Estimates, from a fitted model

For each compound: ML-estimated bandgap [electron-volts]; ML-estimated Debye temperature [K]; ML-estimated formation enthalpy [eV atom⁻¹]; ML-estimated bulk modulus [GPa]
BaKGaS3 3.66 221 -1.67 29
Rb2BaSe2 3.30 156 -1.70 21
Nb1.97V0.03Cd2O7 3.54 421 -2.32 170
DyTaSe4 0.90 194 -1.34 49
MgSnP2 1.92 346 -0.42 63
Pb0.8Sr0.2Se 0.69 181 -0.83 51
As0.1P0.9H18N3O7 (P21/c) 6.21 393 -0.94 19
InBi3S6 1.21 200 -0.41 41
Cs2SnI5.26Cl0.74 1.33 101 -1.14 10
Cs4KCoO4 1.38 153 -1.40 26
BaTi2BPO9 3.46 476 -3.07 90
Gd1.8Y0.2SeO2 3.53 335 -3.48 110
Cd0.77Mg0.23Se 2.22 191 -0.89 52
Li0.5Ba0.4Ge1.5Ga0.6N3 3.45 534 -0.60 130
SbAsSe2S 1.39 190 -0.21 28
Er2Sn2S7 1.76 281 -1.34 68
NaMo6Cl13 2.54 178 -1.17 21
Sr3AsN 1.21 307 -1.07 55
Cu2Sn0.72Si0.28S3 1.33 301 -0.46 74
MgAl2SnAs4 1.71 320 -0.48 66
CsBa2Nb3S10 1.54 232 -1.50 37
Nb0.85Ta0.15AlO4 4.54 617 -3.17 180
BaO4Sm2 4.72 359 -3.56 110
Ba2H14Cl4O14.98S0.02 6.83 258 -0.80 24
AgAs0.9Bi0.1 0.54 176 0.03 65
LaAs0.04P0.96O4 (P2_1/c, monoclinic) 7.77 486 -3.39 120
FeCl2.98S0.02 2.31 209 -1.01 18
Li2NiGe2O6 4.27 512 -1.98 110
YTeCuO (P4/nmm, tetragonal) 2.18 253 -2.02 79
La2CuTiO6 1.73 416 -3.12 140
Nd4Ge3O12 4.92 410 -3.03 130
Ca10CSIN7 2.80 371 -1.26 64